Properties predicted by machine learning.

Compound	Symmetry	Method	Remark	Result
Au2Mn6O25Ta6	P-3m1	ML-r2SCAN meta-GGA	-	plasma frequency ωp 0.8 eV
S2TeZn3	Cc	ML-r2SCAN+rVV10	-	hole effective mass 0.7 m₀
AlAs0.4375P0.5625/AlP heterostructure, strained to AlAs0.9375P0.0625 (001)	-	ML-HSE06 + SOC	this method failed a lab check	CBM of AlP relative to AlAs0.4375P0.5625 -0.2 eV
BeCd4H30Si5	R-3	ML-r2SCAN meta-GGA	-	modulus of elasticity in shear 7 GPa